These calculated values have been blurred a little, so none is exact

We ran approximate DFT (r2SCAN) on Hf_i diffusion in zinc-blende AlAs (singly positive, unpaired electrons: 3) (remark: If the spin changes on the way, to 1 unpaired electrons, the barrier in r2SCAN could be as low as 1.39 eV) and found that its ΔE_m for 3D migration is 2.35 eV.

We ran approximate DFT (r2SCAN) on Mn_i diffusion in zinc-blende GaAs (doubly positive, unpaired electrons: 5) and found that its ΔE_m for 3D migration is 0.61 eV.

When Br_i diffusion in diamond-cubic Ge (singly positive) is calculated with approximate hybrid DFT (HSE06), the ΔE_m for 3D migration is 2.35 eV.

When Al_i diffusion in diamond-cubic C (singly positive) is calculated with approximate DFT (r2SCAN), the ΔE_m for 3D migration is 0.69 eV.

When Au migration by the interstitial mechanism in CaF2 (Fm-3m) (fluorite-type, charge +1) is calculated with approximate DFT (r2SCAN), the ΔE_m for 3D migration is 0.81 eV.

We ran approximate DFT (r2SCAN) on Sn migration by the vacancy mechanism in ZnO (P63mc) (wurtzite, on Zn's site, paired with a vacancy of Zn, charge 0) and found that its migration barrier in the (0 0 1) plane is 0.99 eV.

We ran approximate DFT (r2SCAN) on S_i diffusion in zircon-type ZrSiO4 (doubly positive) and found that its energy barrier for migration along [0 0 1] is 1.66 eV.

We ran approximate DFT (r2SCAN) on Ni_i diffusion in zinc-blende ZnSe (net charge 0) and found that its ΔE_m for 3D migration is 0.19 eV.

We ran approximate DFT (r2SCAN) on Ge migration by the interstitial mechanism in GaP (F-43m) (zinc-blende, charge +2) and found that its ΔE_m for 3D migration is 1.07 eV.

We ran approximate DFT (r2SCAN) on vanadium migration by the interstitial mechanism in Y2O3 (Ia-3) (bixbyite, charge +2, unpaired electrons: 3) and found that its ΔE_m for 3D migration is 2.94 eV.

When Sb_i diffusion in rhombohedral LiTaO3 (net charge +5) is calculated with approximate DFT (r2SCAN), the migration barrier in the (0 0 1) plane is 4.12 eV.

When the Zr–vacancy pair moving on the Ga sublattice in zinc-blende GaSb (doubly negative) is calculated with approximate hybrid DFT (HSE06), the energy barrier for migration in at least the [1 2 -1] direction is 2.05 eV.

We ran approximate DFT (r2SCAN) on H_i diffusion in orthorhombic YF3 (singly negative) and found that its ΔE_m for 3D migration is 0.41 eV.

We ran approximate hybrid DFT (HSE06) on Ti migration by the vacancy mechanism in BeO (P63mc) (wurtzite, on Be's site, paired with a vacancy of Be, charge 0) and found that its migration barrier in the (0 0 1) plane is 2.46 eV.

We ran approximate DFT (r2SCAN) on Ca_i diffusion in 3C-SiC (doubly positive) and found that its ΔE_m for 3D migration is 1.98 eV.

When In migration by the interstitial mechanism in TiO2 (I41/amd) (anatase, charge +3) is calculated with approximate DFT (r2SCAN), the ΔE_m for 3D migration is 1.23 eV.

When Fe_i diffusion in hexagonal La2O3 (triply positive, unpaired electrons: 5) is calculated with approximate hybrid DFT (HSE06) (remark: The lowest form's or the saddle's largest moves, in the smaller cell and then in HSE06, add up to over 0.8 Å, so HSE06's value is less sure), the migration barrier in the (0 0 1) plane is 1.06 eV.

We ran approximate hybrid DFT (HSE06) on Cl migration by the interstitial mechanism in Sc2O3 (Ia-3) (bixbyite, charge -1) (remark: In r2SCAN a form with the displaced host atom further from the guest, or the host further rearranged, lies up to 0.6 eV below the lowest compact form) and found that its ΔE_m for 3D migration is 1.6 eV.

We ran approximate DFT (r2SCAN) on Cl migration by the interstitial mechanism in ZrO2 (P21/c) (monoclinic, charge +1) (remark: The r2SCAN search in 96 sites also met a path whose top is at only about 1.2 eV) and found that its migration barrier in the (1 0 0) plane is 1.04 eV.

When O migration by the interstitial mechanism in BN (P63/mmc) (hexagonal, charge 0) is calculated with approximate DFT (r2SCAN), the migration barrier in the (0 0 1) plane is 1.13 eV.

We ran approximate hybrid DFT (HSE06) on the As–vacancy pair moving on the P sublattice in zinc-blende InP (singly positive) and found that its ΔE_m for 3D migration is 2.39 eV.

We ran approximate DFT (r2SCAN) on Ag_i diffusion in monoclinic HfO2 (singly positive) and found that its ΔE_m for 3D migration is 2.36 eV.

We ran approximate DFT (r2SCAN) on the Ge–vacancy pair moving on the Zr sublattice in rock-salt ZrN and found that its ΔE_m for 3D migration is 3.01 eV.

When Li migration by the interstitial mechanism in HfZrO4 (Pc) (ordered ferroelectric, charge +1) is calculated with approximate DFT (r2SCAN), the energy barrier for migration along [1 0 0] is 1.26 eV.

When the Al–vacancy pair moving on the Sn sublattice in rutile SnO2 (net charge -5) is calculated with approximate DFT (r2SCAN) (remark: The guest and the vacancy have formal charges of one sign, so they may repel, and be kept together only by the definition), the ΔE_m for 3D migration is 1.91 eV.